Ba2V2O7 [P-1], Mo on V's site
functional: an ML model of the study of a defect (r²SCAN, against HSE06's band edges)
remark: further charges may be stable
E_form (mid-gap Fermi level, growth conditions favoring the defect): -0.70 eV

Mo₂₀ScZr₃ [C2/m]
functional: ML-r²SCAN+D4
bulk modulus: 225 GPa

Rh(111)–SrF₂(110) (fluorite structure) interface
functional: ML-r²SCAN+rVV10 with HSE06 band edges
n-type barrier height: 4.37 eV

AuCuBa₂Sb₂ [P6̄m2], (0001) surface plane
functional: ML-r²SCAN+rVV10
E_vac − EF: 1.50 eV

ScCsP₂O₄S₃ [C2]
functional: ML-r²SCAN+rVV10
hole mass: 2.84 m_e

KCdMgBr5 [C2/c]
functional: ML-r²SCAN+rVV10
hole mass: 3.5 m_e

C₁₂H₈CdBr₂Mg₂ [C2/c]
functional: ML-r²SCAN+rVV10
hole mass: 3.12 m_e

Ba₀.₅Fe₀.₅O₁.₇₁N₀.₁₉ gate dielectric on GaN
functional: ML-r²SCAN with hybrid band edges
remark: a learned potential made the glass; this method failed a lab check
CBO (Ba₀.₅Fe₀.₅O₁.₇₁N₀.₁₉ relative to GaN): 1.39 eV

InLiSiTe₄ [P222₁]
functional: ML-r²SCAN+rVV10
bulk modulus: 23.5 GPa

amorphous Ga₀.₈₆Zn₀.₁₄O₁.₄₃
functional: ML-r²SCAN with HSE06's shift
remark: a learned potential made the glass; this method failed a lab check
predicted E_Tauc: 3.16 eV

In₃PdHf₆ [P2₁/m]
functional: ML-r²SCAN
formation energy from the elements: -0.29 eV per atom

ordered Mg₀.₇₅Zn₀.₂₅TiBi₂O₆ [P1̄]
functional: ML-r²SCAN
bulk modulus: 92 GPa

InSc₄O₃ [I4/mmm]
functional: ML-r²SCAN+rVV10
formation energy from the elements: -2.51 eV per atom

Zn₄Cu₅ [Immm]
functional: ML-r²SCAN
plasma frequency: 8.61 eV

CsSi₃As₃ [Pbam], (101) surface plane, from the bulk band edges
functional: ML-r²SCAN
ionization potential (IP): 3.84 eV

In6O5 [C2/m]
functional: ML-GGA-PBEsol
predicted band gap Eg: 0.00 eV

VIrBa₂O₆ [P6₃mc]
functional: ML-HSE
predicted band gap Eg: 2.16 eV

SrBaB₂O₅ [Aem2]
functional: ML-r²SCANh
static dielectric constant κ: 8.6

MgHg2Te3 [Cc], (22-1) surface, from the bulk band edges
functional: ML-r²SCAN
ionization potential (IP): 5.39 eV

RuSi(100)/ZrOS(100) heterostructure
functional: ML-r²SCAN+rVV10 with HSE06 band edges
VBO (RuSi relative to ZrOS): 1.84 eV

ZnO [P63mc], F on O's site
functional: ML-r²SCAN with HSE06 band edges
remark: further charges may be stable
transition level ε(+1/0) measured from the VBM: 2.48 eV

Ga₂Lu₄O₉ [P2₁/c], (011) surface plane
functional: ML-r²SCAN
ionization potential (IP): 5.56 eV

VTe₂–single-layer Sb₂Te₃ interface
functional: ML-r²SCAN+rVV10
work of adhesion W_adh for rigid separation: 0.27 J/m^2

Hf₀.₈Ge₀.₂O₂ gate dielectric on GaAs
functional: ML-r²SCAN with hybrid band edges
remark: a learned potential made the glass; this method failed a lab check
CBO (Hf₀.₈Ge₀.₂O₂ relative to GaAs): 1.96 eV